Surrogate-model predictions for materials that may not exist (not simulated directly):

We ran ML-r2SCAN+rVV10 on the Ru(0001)–Ti-ended Ti5Si3(0001) interface (remark: this method failed a lab check) and found that its interfacial cleavage energy is 4.52 J m-2.

When the trigonal SrGeTeO6(11-20)/cubic ZrO2(111) interface, coincidence cell 2 is calculated with ML-r2SCAN+rVV10 with HSE06 band edges, the valence-band edge of SrGeTeO6 above that of ZrO2 is -0.98 eV.